Estimates, from a fitted model

# ML-estimated volume per atom [Å³]; ML-estimated formation enthalpy [eV/atom]; ML-estimated melting temperature [K]
CuIn2NaSe4 = 26.7 -0.71 1090
GdHO2 = 11.40 -2.83 1636
B2H6RuSi3O6Cl8 = 17.36 -1.50 455
ReH9RhO (P21/c, #14) = 9.09 -0.16 450
NbSBr9 = 31.9 -0.55 431
Li2Ga2Sb3 = 24.1 -0.37 858
silane = 13.79 0.03 104
FeIO = 21.1 -1.05 1122